Approximate values from a learned model for known or invented materials

formula & space group & functional & estimated band gap [eV] \\
\hline
C$_{11}$H$_{14}$ClN$_3$O$_2$Cr & P$\bar{1}$ & ML-r2SCAN+rVV10 & 2.7 \\